Rough figures, taken from calculations and perturbed at random.

Here the segregation energy per defect for a Σ11(113) grain boundary in Cu with C in hole 1, in a 2-fold cell is given by approximate r2SCAN (Ansatz, on a learned potential's structure, coarse mesh) as about -1.0 eV.
According to approximate HSE, the E$_{b}$ (neutral pair from neutral constituents, positive if bound) for scandium at the gallium position next to interstitial lithium ($\mathrm{Sc_{Ga}}$–$\mathrm{Li_{i}}$) in GaN (gallium nitride) equals -0.11 eV.
Using approximate PBE0, we find that the E$_{b}$ ($\mathrm{C_{N}}$[0] + $\mathrm{C_{N}}$[+1] -> ($\mathrm{C_{N}}$-$\mathrm{C_{N}}$)[+1], positive if bound) for carbon at the nitrogen position next to carbon at the nitrogen position (CN–CN) in hexagonal boron nitride is -0.3 eV.
For orthorhombic OsSb$_{2}$ (101) covered by cubic BeS (100), approximate r2SCAN+rVV10 with HSE06 band edges gives the CBO (BeS − OsSb$_{2}$) as 2.50 eV.
At the approximate r²SCAN level, the E(impurity at interface) − E(impurity in bulk Ge) for Ge on (110) Si with P substitution for either Ge or Si at the interface (sheet concentration of 0.8×10¹⁴ atoms/cm²) is about -0.07 eV.
Entry for Sb for Si in plane 2 (site 1, with 3 Ge and 1 Si as neighbours) at a contact of amorphous Ti0.50(Si,Ge)0.50 on Si0.5Ge0.5, sample 11: approximate r2SCAN (VASP, relaxed, k points: 4, spin orbit: False) change in electron barrier height (ΔΦ$_{B}$,n) = about -0.80 eV.
Entry for a Ru (11$\bar{2}$1) grain boundary with S at interstitial site 1 and O at interstitial site 3: approximate r²SCAN segregation energy per defect = about -1.62 eV.
According to approximate r²SCAN, the activation energy of the diffusion coefficient for niobium-vacancy-assisted migration of niobium-site tin in Nb (niobium) equals 3.34 eV.
For Sn_Ge at the GaAs/Ge(110) heterointerface (sheet concentration of 1.46×10¹⁴ atoms/cm²), the band line-up shift (GaAs minus Ge) expected from approximate HSE is about 0.01 eV.
Density functional theory with approximate dielectric-dependent hybrid+SOC puts the VBO (β-Al$_{1.5}$Ga$_{0.5}$O$_{3}$ − β-Al$_{1.25}$In$_{0.25}$Ga$_{0.5}$O$_{3}$) for the β-Ga$_{0.5}$Al$_{1.5}$O$_{3}$/β-Al$_{1.25}$In$_{0.25}$Ga$_{0.5}$O$_{3}$ heterojunction on β-Al$_{1.5}$Ga$_{0.5}$O$_{3}$(010) (remark: this method failed a lab check: barrier for holes) at about 0.11 eV.
Applied to phosphorus at the carbon position next to vanadium at the silicon position in 4H-silicon carbide (#186), approximate r²SCAN gives the minimum computed energy of the pair at 3.61 Å relative to the pair at its shortest separation (total charge +2) as about 0.7 eV.
For the 2D heterostructure InSe/MoSi$_{2}$N$_{4}$, the approximate r2SCAN+rVV10 with HSE06 band edges CBO (InSe − MoSi$_{2}$N$_{4}$) is about -1.0 eV.
Q: What is the approximate r²SCAN minimum computed energy of the pair at 4.54 Å relative to the pair at its shortest separation (total charge +2) for oxygen at the nitrogen position next to silicon at the gallium position (ON–SiGa) in GaN (gallium nitride)? A: -0.41 eV.
The φ$_{Bn}$ obtained with approximate r2SCAN with HSE06 band edges for the HfRh$_{3}$–GaSb (110) interface (remark: this method failed its lab check) is 0.28 eV.
